{"compound": "InAsSb (Sb content 18.75%)/InGaSb (In content 18.75%) heterostructure, coherently strained to (001)-oriented InP", "method": "ML-HSE06+SOC", "remark": "this method failed a lab check", "conduction band lineup (In₀.₁₈₇₅Ga₀.₈₁₂₅Sb measured from InAs₀.₈₁₂₅Sb₀.₁₈₇₅) [eV]": 0.9}
{"compound": "In0.25Ga0.75Sb/Cd0.9375Mg0.0625S0.9375Se0.0625 on In0.125Al0.875Sb(001)", "method": "ML-HSE06+SOC", "remark": "this method failed a lab check", "conduction band lineup (Cd₀.₉₃₇₅Mg₀.₀₆₂₅S₀.₉₃₇₅Se₀.₀₆₂₅ measured from In₀.₂₅Ga₀.₇₅Sb) [eV]": -0.3}
{"compound": "Zn0.5Mg0.5S/In0.25Al0.75As0.75P0.25 on GaP(001)", "method": "ML-HSE06+SOC", "remark": "this method failed a lab check", "conduction band lineup (In₀.₂₅Al₀.₇₅As₀.₇₅P₀.₂₅ measured from Zn₀.₅Mg₀.₅S) [eV]": -0.4}
{"compound": "AlGaAs (Al content 18.75%)/Al₀.₈₇₅Ga₀.₁₂₅As₀.₆₈₇₅Sb₀.₃₁₂₅ heterostructure, coherently strained to (001)-oriented InP", "method": "ML-HSE06+SOC", "remark": "this method failed a lab check", "conduction band lineup (Al₀.₈₇₅Ga₀.₁₂₅As₀.₆₈₇₅Sb₀.₃₁₂₅ measured from Al₀.₁₈₇₅Ga₀.₈₁₂₅As) [eV]": 0.4}
{"compound": "In₀.₅₆₂₅Al₀.₁₈₇₅Ga₀.₂₅As/InGaAs (In content 75%) heterostructure, coherently strained to (001)-oriented GaSb", "method": "ML-HSE06+SOC", "remark": "this method failed a lab check", "conduction band lineup (In₀.₇₅Ga₀.₂₅As measured from In₀.₅₆₂₅Al₀.₁₈₇₅Ga₀.₂₅As) [eV]": -0.2}
{"compound": "AlSb/In₀.₃₇₅Al₀.₆₂₅As₀.₁₈₇₅Sb₀.₈₁₂₅ heterostructure, coherently strained to (001)-oriented InP", "method": "ML-HSE06+SOC", "remark": "this method failed a lab check", "conduction band lineup (In₀.₃₇₅Al₀.₆₂₅As₀.₁₈₇₅Sb₀.₈₁₂₅ measured from AlSb) [eV]": 0.0}
{"compound": "AlGaAs (Al content 31.25%)/MgS heterostructure, coherently strained to (110)-oriented Ge", "method": "ML-HSE06+SOC", "remark": "this method failed a lab check", "conduction band lineup (MgS measured from Al₀.₃₁₂₅Ga₀.₆₈₇₅As) [eV]": 0.2}
{"compound": "ZnCdSe (Zn content 87.5%)/AlAs heterostructure, coherently strained to (001)-oriented GaAs", "method": "ML-HSE06+SOC", "remark": "this method failed a lab check", "conduction band lineup (AlAs measured from Zn₀.₈₇₅Cd₀.₁₂₅Se) [eV]": 0.3}